Rough figures, taken from calculations and perturbed at random.

System: Co alloyed with O (T = 750 K); functional: approximate r2SCAN meta-GGA; most negative segregation energy: -1.7 eV.
In the approximate r2SCAN meta-GGA description of Pt alloyed with Hg (T = 500 K), the most negative segregation energy is about -0.60 eV.
If approximate r2SCAN meta-GGA is used for Au alloyed with S (T = 600 K), the resulting most negative segregation energy is about -0.5 eV.
The approximate r2SCAN meta-GGA most negative segregation energy for Zr solute in hcp Co at 400 K is about -0.5 eV.
This section concerns Ag alloyed with Te (T = 800 K), whose most negative segregation energy in approximate r2SCAN meta-GGA is -0.8 eV.
Modelling Ta alloyed with Ru (T = 700 K) with approximate r2SCAN meta-GGA, one finds that the most negative segregation energy is 0.02 eV.
With the approximate r2SCAN meta-GGA functional, the most negative segregation energy for Ir alloyed with Te (T = 450 K) works out to -1.73 eV.
For Cu alloyed with Al (T = 850 K), the most negative segregation energy at the approximate r2SCAN meta-GGA level of theory is about 0.02 eV.
Turning to In in Ru at 400 K, the approximate r2SCAN meta-GGA most negative segregation energy amounts to about -0.62 eV.
The approximate r2SCAN meta-GGA functional places the most negative segregation energy for Mo alloyed with Pt (T = 500 K) at about -1.99 eV.
